Please note that all values here are machine-learned estimates of the indicated method's results, not actual calculations or measurements. Some random noise has been added.

The best-site segregation energy obtained with ML-estimated r2SCAN for an interface between amorphous Ta0.7Ga0.3O2.2 and Si(001) containing the Ni interstitial (remark: an idealized interface; a learned potential made the glass) is -0.7 eV.
For a system consisting of a vacancy whose nearest neighbours include two Be and two Ga in germanium, the ML-estimated HSE06 overall cluster binding energy (all species neutral, positive when more stable than the fully separated parts) is 2.5 eV.
In the ML-estimated r2SCAN+rVV10 description of the interface between Cd(0001) and B-ended CuAl2-type Ta2B(001) containing O at 7.0 atoms per nm² (remark: this method has passed no lab check, and failed one on pairs that react), the work of separation (relaxed, with the impurity staying on whichever surface gives the lower energy) is about 0.9 J/m².
[ML-estimated r2SCAN+rVV10] The relaxed work of separation (cost per unit area of detaching the film, with the impurity on the more favourable face) for Cr(110) on NbO(110) (niobium monoxide structure) with an amount of C equivalent to 0.75 ML where the two meet (remark: this method has passed no lab check, and failed one on pairs that react) is 2.5 J/m².
For reference, the ML-estimated r2SCAN segregation energy per dopant atom for the P-on-Si substitution at the interface between WGe2 and Si(111) (remark: an idealized interface) is -1.6 eV.
For the interface between Cd(0001) and LaOBr(001) (matlockite structure) containing B at an areal density of 7.0 nm^-2 (remark: not checked against measurements), we find the ML-estimated r2SCAN interfacial work of separation (both surfaces relaxed, impurity retained by the one that binds it more strongly) to be about 0.2 J/m².
